Formula & Space group & System & Theory & Remark & Result \\
\hline
interface between Zr$_{3}$Si$_{2}$ and zinc selenide (110) & - & - & ML-r²SCAN with HSE06 band edges & this method failed a lab check & n-type SBH 0.6 eV \\
B$_{23}$Co$_{28}$Fe$_{46}$Ta$_{3}$ amorphous alloy & - & - & ML-DFT-r2SCAN & a learned potential made the glass; the modulus is about 15% above a fully relaxed glass's & modulus of elasticity 187 GPa \\
interface between strontium and N-terminated diamond(110) & - & - & ML-DFT-r2SCAN & - & interfacial energy 4.1 J m⁻² \\
amorphous B$_{0.6}$P$_{0.4}$O$_{1.9}$/silicon interface & - & - & ML-r²SCAN with hybrid band edges & a learned potential made the glass; this method failed a lab check & CBO (B$_{0.6}$P$_{0.4}$O$_{1.9}$ relative to Si) 3.9 eV \\
CdSSe (Se content 93.75%)/gallium antimonide heterojunction, coherently strained to (001)-oriented ZnS$_{0.25}$Te$_{0.75}$ & - & - & ML-HSE06 with spin–orbit coupling & this method failed a lab check & VBM of CdS$_{0.0625}$Se$_{0.9375}$ relative to GaSb -1.6 eV \\
LiBa$_{2}$BiO$_{6}$ & Fm$\bar{3}$m, cubic & - & ML-DFT-HSE06 & - & predicted E$_{g}$ 2.0 eV \\
Nb$_{4}$W$_{4}$Mo$_{3}$ & C2/m, monoclinic & - & ML-DFT-r2SCAN & - & heat of formation -0.1 eV/atom \\
InSbO$_{4}$ & C2/m, monoclinic & (1 0 0) surface & ML-r²SCAN+rVV10 & - & surface energy per unit area 0.8 J m⁻² \\